Estimates, from a fitted model

ML-estimated band gap [electron volts]:
Ga6C3N2 is 1.40
Y4InSbS9 is 1.96
Ba3NaGaAs2O10 is 4.61
In1.46Ga0.54CdS4 is 2.49
ZnS0.54Se0.46 is 3.04
SnO1.94S0.06 is 3.72
GaN0.9Sb0.1 is 1.86
FeSe3SbO9 is 2.65